Surrogate-model predictions

4H-SiC, complex of the Cl_C substitutional defect and the Ti-on-Si substitution at nearest-neighbour separation by ML-predicted HSE06 => binding energy (positive if they attract) (Fermi level at the valence band's top) 0.95 eV
Al2O3 [R-3c], I migration by the vacancy mechanism, corundum, on O's site, paired with a vacancy of O, charge +1 by ML-HSE06 => kinetic barrier to long-range diffusion 4.76 eV
zircon-type HfSiO$_4$, zirconium substituting for hafnium next to a vanadium interstitial defect by estimated DFT-HSE06 (remark: shallow levels aren't counted) => (+/0) charge transition level above the VBM 4.86 eV
Si2N2O [Cmc21], Li on Si's site next to a vacancy of O by surrogate HSE06 => neutral binding energy 3.59 eV
monoclinic ZrO2 [P21/c], N on O's site next to a vacancy of Zr by surrogate HSE06 => binding energy (positive if they attract) (Fermi level at mid-gap) 0.99 eV
MgO, C on interstitial sites with charge -2, rock-salt by ML-r2SCAN => long-range migration barrier 2.1 eV
wurtzite AlN, single N vacancy next to Na at an interstitial site by surrogate HSE06 => binding energy of the pair in charge state +1 0.89 eV
cubic Sc2O3, C on O's site next to interstitial Co by surrogate HSE06 (remark: shallow levels aren't counted) => 0/-1 thermodynamic level (from VBM) 3.78 eV
silicon, one K atom in an interstitial position directly beside Ge substituting for Si by ML-predicted HSE06 => E_B (neutral) 0.05 eV
zinc-blende InP, niobium substituting for indium beside arsenic on the indium site by ML-HSE06 => Fermi-level-dependent binding energy at the conduction band's bottom 0.32 eV
α-quartz SiO2 [P3221], vacancy on the Si site beside Be substituting for Si by ML-predicted HSE06 (remark: shallow levels aren't counted) => ε(+1/0) referenced to the valence band edge 0.57 eV
orthorhombic YF3, +3 state of N_i by ML-estimated HSE06 => rate-limiting migration barrier 1.06 eV